Estimated by a model fitted to DFT

{"compound": "diamond-cubic Ge", "space_group": "Fd-3m", "system": "Ga_Ge-Te_Ge", "method": "estimated HSE06", "binding energy E_b for Fermi energy at mid-gap (positive means attraction) [eV]": 0.83}
{"compound": "sapphire (Al2O3)", "system": "Sb_Al-Sn_Al", "method": "ML-HSE06", "remark": "shallow levels aren't counted", "ε(+/-) − E_v [eV]": 5.62}